Estimates, from a fitted model

# ML-estimated room-temperature thermal conductivity [W/(m K)]; ML-estimated Debye temperature θ_D [K]
Al0.18In0.82As: 6.7 260
Li0.018Cu0.432Ag0.5InTe2: 1.49 170
Cs2SrV2O7: 1.29 250
Hf2CoI10O30: 1.35 250
TmPdSb: 3.04 270
Ag4InSb3S8: 0.344 190
CoB4Te6S: 4.55 250
AgAl5S8: 2.33 340
GdZn4In3O10: 6.1 400
NiSb3: 21.3 240
HfS1.8Te0.2: 3.51 220
Ge2Ru: 6.1 440
Mo2S: 11.5 350
CrOF [Pmmn]: 9.1 540
BaBi6Ho2Se13: 0.53 180
K2BaGeSe4: 0.96 180